These calculated values have been blurred a little, so none is exact

Calculations on a vacancy of O next to a vacancy of O in HfO2 (Pca21) with approximate HSE06 yield a pair binding energy for a Fermi level at the host's own trapped hole's level of 0.13 eV.